ML estimates for possibly hypothetical materials (not first-principles results).

With ML-RPBE, we obtain for a (20$\bar{1}$)-oriented surface of YNiCu$_{11}$ (C2/m) a RPBE ΔE$_{ads}$(*O) of -0.46 eV. Calculations on Sr2Sb2O7 (Imma) with ML-DD-RSH-CAM with spin-orbit coupling yield a predicted band gap E$_{g}$ of 5.03 eV. Calculations on the Si(111)/Fe$_{2}$CuGe$_{2}$ interface, with segregated N with ML-r2SCAN with HSE06 band edges (remark: this method failed a lab check) yield an electron barrier height of 0.47 eV. With ML-r2SCAN+rVV10, we obtain for bilayer InGeSe3 (remark: this method failed a lab check) a work of separation W$_{sep}$ of 0.256 J m-2. With ML-r2SCAN meta-GGA, we obtain for a-Al$_{2}$O$_{3}$ covered by Mo$_{3}$Ga (remark: a learned potential made the glass; this method failed a lab check) a gate electrode EWF of 4.07 eV. Calculations on Ra2HfZrSc2Se9 (P21) with ML-r2SCAN+rVV10 yield an average electron effective mass of 0.75 m_0. With ML-r2SCAN meta-GGA, we obtain for Ba$_{2}$PdThO$_{6}$ (Fm$\bar{3}$m) a heat of formation of -2.69 eV per atom. With ML-r2SCAN+rVV10, we obtain for LaGaO$_{3}$(100) (Pnma) covered by Al(111) (Fm$\bar{3}$m) (remark: this method failed a lab check) a W$_{sep}$ of 1.48 J m-2. With ML-r2SCAN with HSE06's shift, we obtain for amorphous Lu$_{0.94}$Al$_{0.06}$O$_{0.09}$N$_{0.94}$ (remark: a learned potential made the glass; this method failed a lab check) a predicted Tauc band gap of 2.75 eV. Calculations on Tl$_{2}$YBiS$_{4}$ (P2/m) with ML-HSE06 hybrid DFT yield a predicted band gap E$_{g}$ of 1.15 eV. With ML-r2SCAN meta-GGA, we obtain for G-phase Nb$_{6}$Co$_{16}$Si$_{7}$ (remark: without LO-TO splitting) a top zone-centre optical mode of 482 cm^-1. Calculations on Mn$_{2}$O$_{3}$F (C2) with ML-HSE06 hybrid DFT yield a predicted band gap E$_{g}$ of 1.10 eV.